Estimated by a model fitted to DFT

Task: estimate the surrogate HSE06 result for As on N's site next to Na on Ga's site in wurtzite GaN in P63mc (remark: shallow levels aren't counted).
Answer: (+3/+2) CTL above the VBM 0.15 eV

Task: estimate the ML-HSE06 result for Li on Al's site next to a vacancy of O in alpha-Al2O3 in R-3c (remark: shallow levels aren't counted).
Answer: (0/-1) CTL above the VBM 4.63 eV

Task: estimate the ML-HSE06 result for the Be_Zr–Sb_Si pair in zircon-type ZrSiO4.
Answer: binding energy for (Be_Zr–Sb_Si)^{0} from Be_Zr^{-1} + Sb_Si^{+1} (positive means attraction) 1 eV

Q: What does ML-HSE06 give for the B_Si–Cu_C pair in 3C-SiC in F-43m, cubic (remark: shallow levels aren't counted)?
A: The (-1/-2) CTL above the VBM is 1.89 eV.

Task: estimate the ML-estimated r2SCAN result for V_Mg-mediated B_Mg diffusion in rock-salt MgO (singly negative).
Answer: migration barrier 2.12 eV

Task: estimate the ML-predicted HSE06 result for the Mo_Ga–Re_Ga pair in β-Ga2O3 in C2/m, monoclinic.
Answer: binding energy for EF = Ev + Eg/2 (positive means attraction) -0.67 eV

Task: estimate the estimated HSE06 result for Hf on Zn's site next to Zr on Ga's site in InGaZnO4 in P2/m (an ordered alloy).
Answer: binding energy for (Hf_Zn–Zr_Ga)^{+3} from Hf_Zn^{+2} + Zr_Ga^{+1} (positive means attraction) -0.4 eV

Task: estimate the ML-HSE06 result for the B_Ti–Sn_Ti pair in anatase (TiO2).
Answer: binding energy for EF = Ev + Eg/2 (positive means attraction) 0.18 eV

Q: What does ML-r2SCAN give for diffusion of interstitial Mn in ordered zinc-blende In0.5Ga0.5As (net charge 0)?
A: The migration barrier is 0.35 eV.

Q: What does surrogate HSE06 give for the F_O–P_O pair in zincite (ZnO) (remark: shallow levels aren't counted)?
A: The (+1/0) CTL above the VBM is 1.04 eV.

Task: estimate the ML-estimated HSE06 result for the C_La–Ti_Al pair in rhombohedral LaAlO3 (remark: shallow levels aren't counted).
Answer: (+4/+3) CTL above the VBM 0.15 eV

Q: What does estimated HSE06 give for the B_W–Fe_W pair in 2H-WS2?
A: The binding energy for p-type limit, EF = Ev (positive means attraction) is 0.26 eV.

Task: estimate the estimated HSE06 result for Cl on As's site next to interstitial F in cubic BAs in F-43m.
Answer: binding energy for p-type limit, EF = Ev (positive means attraction) 1.07 eV

Q: What does surrogate HSE06 give for the Sc_Hf–Se_O pair in ordered Hf0.5Zr0.5O2 in Pc, monoclinic (an ordered alloy)?
A: The binding energy for neutral pair from neutral constituents (positive means attraction) is 1.32 eV.

Task: estimate the ML-HSE06 result for diffusion of interstitial W in bixbyite In2O3 (net charge +4).
Answer: migration barrier 1.63 eV

Q: What does ML-predicted HSE06 give for the Be_Hf–V_O pair in monoclinic HfO2 (remark: shallow levels aren't counted)?
A: The (+2/0) CTL above the VBM is 1.09 eV.

Q: What does estimated HSE06 give for Ge on Sr's site next to W on Sr's site in tetragonal SrTiO3 in I4/mcm (remark: shallow levels aren't counted)?
A: The (+3/+2) CTL above the VBM is 2.25 eV.

Q: What does ML-HSE06 give for the Na_Si–Nb_Si pair in low quartz (SiO2) (remark: shallow levels aren't counted)?
A: The (+1/0) CTL above the VBM is 1.12 eV.

Q: What does estimated HSE06 give for the C_Y–V_O pair in cubic Y2O3 in Ia-3, cubic (remark: shallow levels aren't counted)?
A: The (-2/-3) CTL above the VBM is 4.55 eV.

Task: estimate the estimated HSE06 result for interstitial F next to interstitial N in C in Fd-3m.
Answer: binding energy for neutral pair from neutral constituents (positive means attraction) 4.14 eV

Q: What does ML-predicted HSE06 give for a vacancy of Ge next to interstitial C in diamond-cubic Ge in Fd-3m?
A: The binding energy for (V_Ge–C_i)^{0} from V_Ge^{-1} + C_i^{+1} (positive means attraction) is 2.72 eV.

Q: What does ML-estimated HSE06 give for K on Sn's site next to Mg on Sn's site in rutile SnO2 in P42/mnm (remark: shallow levels aren't counted)?
A: The (-3/-4) CTL above the VBM is 2.59 eV.

Task: estimate the estimated HSE06 result for the Ga_N–Y_Si pair in sinoite (Si2N2O) (remark: shallow levels aren't counted).
Answer: (0/-1) CTL below the CBM 3.39 eV

Task: estimate the surrogate HSE06 result for the Re_Si–Sn_Ge pair in zinc-blende Si0.5Ge0.5 in F-43m, cubic (an ordered alloy).
Answer: binding energy for (Re_Si–Sn_Ge)^{-1} from Re_Si^{-1} + Sn_Ge^{0} (positive means attraction) 0.14 eV

Task: estimate the ML-predicted HSE06 result for the K_i–Mn_i pair in c-Si (remark: shallow levels aren't counted).
Answer: (+2/+1) CTL above the VBM 0.68 eV

Task: estimate the ML-predicted HSE06 result for the V_S–K_i pair in 2H-MoS2.
Answer: binding energy for (V_S–K_i)^{+1} from V_S^{0} + K_i^{+1} (positive means attraction) 0.39 eV

Q: What does ML-estimated HSE06 give for the Fe_Si–Si_Hf pair in hafnon (HfSiO4)?
A: The binding energy for (Fe_Si–Si_Hf)^{+1} from Fe_Si^{+1} + Si_Hf^{0} (positive means attraction) is 0.85 eV.

Q: What does estimated HSE06 give for Mg on Zr's site next to interstitial Cr in monoclinic ZrO2 in P21/c?
A: The binding energy for neutral pair from neutral constituents (positive means attraction) is 5.64 eV.

Q: What does ML-r2SCAN give for C migration by the interstitial mechanism in ZnTe in F-43m (zinc-blende, charge 0)?
A: The migration barrier is 0.61 eV.

Task: estimate the ML-HSE06 result for diffusion of interstitial Zr in zinc-blende CdTe (doubly positive).
Answer: migration barrier 1.27 eV

Task: estimate the estimated HSE06 result for the Si_Al–Ti_Al pair in zinc-blende AlAs in F-43m, cubic (remark: shallow levels aren't counted).
Answer: (+1/0) CTL above the VBM 1.59 eV

Q: What does estimated HSE06 give for V_Ca-mediated Sc_Ca diffusion in fluorite-type CaF2 (singly negative)?
A: The migration barrier is 2.46 eV.